Machine-learning estimates, not calculations

* Co2Si(101) on LaGa2(0001): ML-estimated r²SCAN+rVV10 work of separation 3.22 J/m²
* BaTiSi3O9(0001) on Ag2GeS3(010): ML-estimated r²SCAN+rVV10 work of separation 1.02 J/m²
* P63/mmc Pt2Si3(0001) on Im-3m Ta(100): ML-estimated r²SCAN+rVV10 work of separation 4.41 J/m²
* Hf3AlN(021) on Cu2MgSiSe4(010): ML-estimated r²SCAN+rVV10 (remark: this method failed a lab check: work of separation) work of separation 1.91 J/m²
* TaRu(101) on TiO(20-1): ML-estimated r²SCAN+rVV10 work of separation 3.45 J/m²
* P4/mmm FePt(101) on Pm-3m LaCd(100): ML-estimated r²SCAN+rVV10 work of separation 3.33 J/m²
* Ti2AlN(0001) on V6C5(0001): ML-estimated r²SCAN+rVV10 work of separation 6.86 J/m²
* LiTl(100) on ThN(111): ML-estimated r²SCAN+rVV10 work of separation 1.93 J/m²